Predictions of a model fitted to DFT for real and hypothetical materials.

At the ML-DFT-r2SCAN level, ScMgLi4 (I4/mcm) shows a minimum unscreened ħω_p over polarizations of 3.5 eV.

According to ML-DFT-r2SCAN, Lu3NbSn2C2 (P3m1) has a minimum unscreened ħω_p over polarizations of 1.7 eV.